Estimates, from a fitted model

Each compound, then its ML-estimated band gap [electron-volts]
Sr₂LiFe₁.₉₄Co₀.₀₆N₃ | 0.74
Co₃Sn₀.₃Al₁.₇S₂ | 0.48
Sb0.1Ga1.9O3 | 4.77
CdAsSe₃ | 1.77
Sb₀.₀₁Bi₁.₉₉Se₁.₈₃₈₄S₁.₁₃₀₆I₀.₀₁ | 0.54
Cd₄Sb₂F₃ | 1.11
TaNa2AgS4 | 2.77
Na₂Ge₂O₅ | 4.85
Ce₁.₇Nd₀.₃SO₂ | 2.23
B0.8Al0.2As | 1.78
Cu₁.₅Ag₀.₅SnHgS₄ (space group I4̄, No. 82) | 0.92
Tl₂HgGeS₄ | 2.11
CuI0.08Se1.92O5 | 2.84
Tl0.8Na0.2IO2 | 2.66
Ag₂CdS₂ | 1.47
Rb₂In₃CuSe₆ | 1.59
SrCdGe0.8Sn0.2S4 | 3.02
Cr₀.₀₅Bi₁.₉₅Te₃ (space group R3̄m, No. 166) | 0.16
Ca₂MnMo₂Se₆O | 1.17
K0.3Na0.7SbO3 | 3.65
Pt₁₇S₁₅ (space group Pm3̄m, No. 221) | 1.04
Na₃Sr₆Cu₉S₁₆ | 0.73
Cs₂TlBi₀.₁Sb₀.₉Br₆ | 2.03
Cs₂VAgSe₄ | 1.41